Within ML-r2SCAN with HSE06 band edges, a zinc-on-lanthanum antisite defect (Zn_La) in SnZnLa2O6 [R-3] (remark: further charges may be stable) is found to have a (0/-) acceptor level above the valence band of 0.80 eV. Zr5Pb3 on GaN(10-10) was studied in ML-r2SCAN with HSE06 band edges (remark: this method failed a lab check), where its ΦBn equals 0.63 eV. Within ML-DFT-r2SCAN, In3Ir4ScSr2 [P-4m2] is found to have a formation energy per atom of -0.51 eV atom⁻¹. the MgRh–AlGaSb2(001) interface was studied in ML-r2SCAN with HSE06 band edges (remark: this method failed a lab check), where its ΦBn equals 0.49 eV. Within ML-DFT-HSE06, Sm3Sc4Ti3Zn4N3O16 [Pmn21] (remark: 4f levels left out) is found to have a predicted band gap of 3.00 eV. Sr0.5Pb0.5HfO3/LaAl0.25Sc0.75O3 on PbTiO3(001) was studied in an ML model of a dielectric-dependent hybrid+SOC (remark: this method failed a lab check), where its valence-band edge of Sr0.5Pb0.5HfO3 above that of LaAl0.25Sc0.75O3 equals 0.78 eV. Within ML-r2SCAN with HSE06 band edges, La5Si3 on GaN(000-1) (remark: this method failed a lab check) is found to have a ΦBn of 0.96 eV. AlLiP2O7 [P21] was studied in ML-DFT-r2SCAN, where its predicted band gap equals 6.62 eV.